ML-r2SCAN+rVV10 with HSE06 band edges gives Al on Zn's site in Ba2ZnSb2 (Ibam) (in the growth that favours it most) (remark: further charges may be stable) a formation energy with Fermi level at valence band top (charge +1) of -0.30 eV.
ML-r2SCAN+U+rVV10 predicts that monoclinic LiNa₂VCl₆ (C2/m, monoclinic) has an electron density of states mass of 8.3 m_e.
ML-r2SCAN+rVV10 gives orthorhombic C₄H₃LuF₂LiNO₄ (Pnma, orthorhombic) a distance to the next valence band of 0.000 eV.
ML-r²SCAN gives orthorhombic BaAuScSe₂S (Amm2, orthorhombic) an estimated least direct gap of 1.13 eV.
ML-r²SCAN predicts that Y4CaSe3 (Cmmm) has a lowest plasmon of 14.2 eV.
ML-r²SCAN gives TiGe4Pt (P-3m1) a least unscreened plasma energy over polarisations of 3.09 eV.
ML-r²SCAN predicts that a neutral vacant O site in orthorhombic SnHf₃O₈ (Immm, orthorhombic) (O-rich regime) has a change of net moment of 0.00 μB.
ML-r²SCAN gives orthorhombic La₆Rh₅ (Fmmm, orthorhombic) an elastic constant (C11) of 93 GPa.
ML-r²SCAN gives cubic Sc₅Fe₂₄ (I4̄3m, cubic) a Poisson ratio of 0.294.
ML-r2SCAN+U gives EuF3 (Fd-3m) a distance to the next valence band of its spin of 0.002 eV.
ML-r²SCAN gives Ta2PtC (P63/mmc) an elastic constant (C33) of 450 GPa.
ML-r²SCAN predicts that tetragonal CePt₂Ir₂ (P4/nmm, tetragonal) has a plasmonic quality −ε1/ε2 at 633 nm of 0.26.
ML-r²SCAN predicts that rhombohedral CaSc₃Ni₈ (R3m, rhombohedral) has an elastic constant (C12) of 104 GPa.
ML-r²SCAN gives orthorhombic DyPtSi₂ (Immm, orthorhombic) a mean interband ε2 from 800 to 2500 nm of 21.5.
ML-r²SCAN gives tetragonal Sr₂Co₄MoSi₃ (P4mm, tetragonal) a rms Fermi velocity of 3.14 ×10⁵ m/s.
ML-r2SCAN+rVV10 predicts that monoclinic PtIrS₄ (P2/m, monoclinic) has a resistivity times mean free path of 23.9 ×10⁻¹⁶ Ω m².